Estimates for ideal, clean interfaces

ML-predicted r2SCAN+rVV10 predicts that tetragonal Pt₂Si(100)/tetragonal CuInSe₂(110) (remark: this method failed a lab check: work of separation) has an ideal work of separation (W_sep) of 1.45 J/m2.
ML-predicted r2SCAN+rVV10 gives cubic Na(100)/tetragonal MgTa₂O₆(100) (remark: this method failed a lab check: work of separation) an ideal work of separation (W_sep) of 0.8 J/m2.
ML-predicted r2SCAN+rVV10 predicts that cubic TbZn(110)/trigonal SrGeTeO₆(0001) (remark: this method failed a lab check: work of separation) has an ideal work of separation (W_sep) of 2.05 J/m2.
ML-predicted r2SCAN+rVV10 gives Fm-3m SrCl2(111) on P63/mmc Na3P(0001) an ideal work of separation (W_sep) of 0.44 J/m2.
ML-predicted r2SCAN+rVV10 gives tetragonal Ti₃Ge(101)/tetragonal FePt(100) an ideal work of separation (W_sep) of 4.77 J/m2.
ML-predicted r2SCAN+rVV10 gives hexagonal Tl(10-10)/rhombohedral MgPdF₆(01-12) (remark: this method failed a lab check: work of separation) an ideal work of separation (W_sep) of 2.71 J/m2.
ML-predicted r2SCAN+rVV10 gives cubic LaPb₃(110)/cubic Ag(110) an ideal work of separation (W_sep) of 1.55 J/m2.
ML-predicted r2SCAN+rVV10 predicts that Fm-3m HoS(100) on Pbam Bi2Al4O9(010) (remark: this method failed a lab check: work of separation) has an ideal work of separation (W_sep) of 0.85 J/m2.
ML-predicted r2SCAN+rVV10 predicts that cubic Cr(110)/monoclinic Pd₇Se₂(10-1) has an ideal work of separation (W_sep) of 3.81 J/m2.
ML-predicted r2SCAN+rVV10 predicts that orthorhombic SrY₂O₄(001)/rhombohedral GeTe(11-20) has an ideal work of separation (W_sep) of 0.8 J/m2.
ML-predicted r2SCAN+rVV10 predicts that monoclinic MoTe₂(001)/cubic ScN(100) (remark: this method failed a lab check: work of separation) has an ideal work of separation (W_sep) of 0.68 J/m2.
ML-predicted r2SCAN+rVV10 gives orthorhombic CaCl₂(100)/tetragonal Ba₂SnO₄(001) an ideal work of separation (W_sep) of 0.22 J/m2.
ML-predicted r2SCAN+rVV10 gives P63/mmc AlTi4N3(0001) on Fm-3m Ir(111) an ideal work of separation (W_sep) of 6.38 J/m2.
ML-predicted r2SCAN+rVV10 predicts that rhombohedral Sb(0001)/rhombohedral MoS₂(0001) (remark: this method failed a lab check: work of separation) has an ideal work of separation (W_sep) of 0.28 J/m2.
ML-predicted r2SCAN+rVV10 gives cubic Nb₃Ge(100)/W(100) [Im-3m] an ideal work of separation (W_sep) of 5.7 J/m2.
ML-predicted r2SCAN+rVV10 gives cubic V₃Sn(100)/cubic SrTl(100) an ideal work of separation (W_sep) of 2.09 J/m2.
ML-predicted r2SCAN+rVV10 gives Cr(110) on O-terminated delafossite-structured PdCoO₂(0001) (remark: this method has passed no lab check, and failed one on pairs that react) a separation work of 4.75 J/m2.
ML-predicted r2SCAN+rVV10 gives hexagonal Nb₂GaC(10-10)/orthorhombic Ni₂Ge(101) an ideal work of separation (W_sep) of 2.55 J/m2.
ML-predicted r2SCAN+rVV10 predicts that C2/m Nb6C5(110) on P4/mmm MnGa(001) has an ideal work of separation (W_sep) of 3.92 J/m2.
ML-predicted r2SCAN+rVV10 predicts that tetragonal Sn(110)/hexagonal LaZn₅(11-21) has an ideal work of separation (W_sep) of 1.73 J/m2.
ML-predicted r2SCAN+rVV10 predicts that cubic Mo₃Si(110)/tetragonal ZnSnP₂(110) (remark: this method failed a lab check: work of separation) has an ideal work of separation (W_sep) of 3.13 J/m2.
ML-predicted r2SCAN+rVV10 predicts that hexagonal HfB₂(11-20)/cubic La(110) has an ideal work of separation (W_sep) of 3.5 J/m2.
ML-predicted r2SCAN+rVV10 gives Im-3m Fe(100) on Fm-3m LaN(100) (remark: this method failed a lab check: work of separation) an ideal work of separation (W_sep) of 1.52 J/m2.
ML-predicted r2SCAN+rVV10 gives hexagonal Sr(10-10)/hexagonal InN(0001)A (remark: this method failed a lab check: work of separation) an ideal work of separation (W_sep) of 2.11 J/m2.